Learned estimates of DFT results:

Calculations on KCuCdTe2 (space group Pnma) with ML-r2SCAN+rVV10 and r2SCAN yield an average LO phonon energy of 15.5 meV.